ML-r2SCAN+rVV10 gives amorphous Si77Co12P11 oxide (remark: a learned potential made the glass) a Young's modulus of 63 GPa.
ML-r²SCAN gives amorphous lanthanum aluminum silicon oxide (La0.45Al0.33Si0.22O1.61) (remark: a learned potential made the glass) an estimated gap with tail states of 4.32 eV.
ML-r²SCAN gives a (21-30)-oriented Ca6YIn20Ag3Rh6 surface (No. 186) a surface energy of 0.95 J/m2.
ML-r²SCAN predicts that Y6Sc4ZnSi5 (No. 42) has an estimated band gap of 0.00 eV.
an ML model of a dielectric-dependent hybrid + spin-orbit coupling gives the β-AlxIn1−xGaO3 (x = 0.75)/β-(AlxGa1−x)2O3 (x = 0.625) interface on β-Ga2O3(001) (remark: this method failed a lab check) a hole barrier from the first layer into the second of 0.16 eV.
ML-r²SCAN predicts that amorphous Si64Zr18Y18 oxide (remark: a learned potential made the glass) has a static dielectric constant of 8.2.
ML-r2SCAN+rVV10 gives Ca2ZnSb2 (P21/c) a mean electron effective mass of 0.63 m_e.
ML-r2SCAN+rVV10 with HSE06 band edges gives Al on the Si site in Cd2GeSiAs4 (No. 82) (under the most favorable growth conditions for the defect) (remark: further charges may be stable) a formation energy with Fermi level in mid gap of 0.14 eV.